# A fitted model's guesses (not simulated directly)

At the ML-r²SCAN level, Ho3 In1 S6(111) surface in Cmc21, No. 36 (remark: 4f levels left out) shows a predicted E_g(surface) of 1.6 eV. At the ML-r²SCAN level, Hf1 Ni1 S3(102) surface in Pnma, No. 62 shows a predicted E_g(surface) of 0.3 eV. At the ML-r²SCAN level, Ac1 Ba1 Cu1 O3(130) surface in Cmcm, No. 63 shows a predicted E_g(surface) of 2.1 eV. At the ML-r²SCAN level, Ag2 O5 Rb2 S5(100) surface in Ibam, No. 72 shows a predicted E_g(surface) of 2.6 eV. At the ML-r²SCAN level, In2 O5 Ta1(1-11) surface in P1, No. 1 shows a predicted E_g(surface) of 1.4 eV. At the ML-r²SCAN level, As4 Ba3 Si2(10-1) surface in P21/c, No. 14 shows a predicted E_g(surface) of 1.0 eV. According to ML-r2SCAN+rVV10, Al2 Ge1 S1(210) surface in P-4m2, No. 115 has a predicted E_g(surface) of 0.6 eV. At the ML-r²SCAN level, Al1 Fe1 O4(010) surface in P21/c, No. 14 shows a predicted E_g(surface) of 0.4 eV.